Compound  Symmetry  Method  Remark  Result
Al8Si7Ag2Mo7  P4/nmm  ML-DFT (r2SCAN)  -  plasma frequency ωp 2.38 eV
Ta2FeCoGeSb  P-1  ML-DFT (r2SCAN)  without LO-TO splitting  maximum zone-center phonon frequency (no LO-TO splitting) 319 1/cm
Ir3Bi2SeS  R3m  ML-DFT (r2SCAN)  -  predicted band gap 0.00 eV
sodium bismuthate(V)  Pnna  ML-DFT (r2SCAN)  -  ΔHf -1.26 eV per atom